Estimated by a model fitted to DFT

## tetragonal InGaSb2(100) [zincblende (110)] deposited on cubic LiBr(110)
estimated r2SCAN+rVV10 results
work of interfacial separation: 0.22 J/m^2

## cubic SrPd2(100) deposited on tetragonal NbAs(001)
estimated r2SCAN+rVV10 results
work of interfacial separation: 2.96 J/m^2

## tetragonal TaNi2(112) deposited on tetragonal HgCdTe2(001) [zincblende (100)]
estimated r2SCAN+rVV10 results
remark: this method failed a lab check: work of separation
work of interfacial separation: 1.93 J/m^2

## hexagonal BaAl2O4(0001) deposited on rhombohedral LaAlO3(0001)
estimated r2SCAN+rVV10 results
work of interfacial separation: 1.9 J/m^2

## tetragonal Gd2BiO2(101) deposited on hexagonal TiB2(10-12)
estimated r2SCAN+rVV10 results
work of interfacial separation: 2.44 J/m^2

## cubic NdZn(110) deposited on cubic Ho2O3(110)
estimated r2SCAN+rVV10 results
remark: this method failed a lab check: work of separation
work of interfacial separation: 1.91 J/m^2

## P42/mnm CrO2(110) on P-62m NaO(10-10)
estimated r2SCAN+rVV10 results
remark: this method failed a lab check: work of separation
work of interfacial separation: 1.95 J/m^2

## Au(111)/FeB-type TiB(101) stack
estimated r2SCAN+rVV10 results
remark: this method has passed no lab check, and failed one on pairs that react
work of separation (WoS): 2.88 J/m^2

## hexagonal Dy(10-11) deposited on tetragonal PdHg(110)
estimated r2SCAN+rVV10 results
work of interfacial separation: 2.68 J/m^2

## rhombohedral MoS2(0001) deposited on rhombohedral NaBiO3(0001)
estimated r2SCAN+rVV10 results
work of interfacial separation: 0.32 J/m^2

## hexagonal Ti(0001) deposited on rhombohedral BaGeF6(11-20)
estimated r2SCAN+rVV10 results
remark: this method failed a lab check: work of separation
work of interfacial separation: 1.54 J/m^2

## orthorhombic CaAg(001) deposited on orthorhombic SrHfO3(001)
estimated r2SCAN+rVV10 results
remark: this method failed a lab check: work of separation
work of interfacial separation: 1.39 J/m^2

## Fm-3m ThN(111) on I4/mcm Pt3Ge(101)
estimated r2SCAN+rVV10 results
work of interfacial separation: 4.48 J/m^2

## P-31m Ta2N(11-2-1) on P-3m1 MgI2(0001)
estimated r2SCAN+rVV10 results
remark: this method failed a lab check: work of separation
work of interfacial separation: 0.28 J/m^2

## tetragonal YSi2(001) deposited on cubic AlAs(110)
estimated r2SCAN+rVV10 results
remark: this method failed a lab check: work of separation
work of interfacial separation: 0.96 J/m^2

## cubic Cu(111) deposited on cubic Ir3Ge7(100)
estimated r2SCAN+rVV10 results
work of interfacial separation: 2.4 J/m^2

## P21/c MoO2(10-1) on P63/mmc Pt2B(0001)
estimated r2SCAN+rVV10 results
work of interfacial separation: 1.65 J/m^2

## Cu(001)/rock salt-type KCl(001) stack
estimated r2SCAN+rVV10 results
remark: this method failed a lab check: a work of adhesion's change between two substrates
work of separation (WoS): 0.4 J/m^2

## Mo(110) on NbSi2(0001) (C40 structure)
estimated r2SCAN+rVV10 results
remark: this method has passed no lab check, and failed one on pairs that react
work of separation (WoS): 4.68 J/m^2

## trigonal IrGe4(10-11) deposited on tetragonal NbRu(101)
estimated r2SCAN+rVV10 results
work of interfacial separation: 3.37 J/m^2

## tetragonal CuAlS2(110) deposited on cubic ZnSe2(110)
estimated r2SCAN+rVV10 results
work of interfacial separation: 0.78 J/m^2

## rhombohedral YOF(01-12) deposited on tetragonal TeO2(110)
estimated r2SCAN+rVV10 results
work of interfacial separation: 0.64 J/m^2

## hexagonal Zr5Si3(10-11) deposited on rhombohedral KSmS2(10-14)
estimated r2SCAN+rVV10 results
remark: this method failed a lab check: work of separation
work of interfacial separation: 1.39 J/m^2

## cubic Ag(100) deposited on tetragonal SrGa4(101)
estimated r2SCAN+rVV10 results
work of interfacial separation: 1.73 J/m^2

## P21 HfZrO4(001) [ferroelectric hafnia (100)] on I-42d CuBS2(101)
estimated r2SCAN+rVV10 results
work of interfacial separation: 0.92 J/m^2

## cubic PrCd(111) deposited on cubic LaBi(100)
estimated r2SCAN+rVV10 results
work of interfacial separation: 1.28 J/m^2

## orthorhombic BaBr2(100) deposited on tetragonal Ca4P2O(001)
estimated r2SCAN+rVV10 results
work of interfacial separation: 0.33 J/m^2

## Pm-3m CoAl(111) on P63/mmc Ti3Al(0001)
estimated r2SCAN+rVV10 results
work of interfacial separation: 4.87 J/m^2

## cubic Ca(110) deposited on tetragonal Cs2HgO2(101)
estimated r2SCAN+rVV10 results
remark: this method failed a lab check: work of separation
work of interfacial separation: 0.77 J/m^2

## P213 FeSi(110) on P3121 GeO2(10-11)
estimated r2SCAN+rVV10 results
work of interfacial separation: 1.51 J/m^2

## monoclinic ZrSe3(001) deposited on orthorhombic BaCO3(101)
estimated r2SCAN+rVV10 results
work of interfacial separation: 0.27 J/m^2

## orthorhombic Ir2Si(100) deposited on cubic YRh2(110)
estimated r2SCAN+rVV10 results
work of interfacial separation: 4.44 J/m^2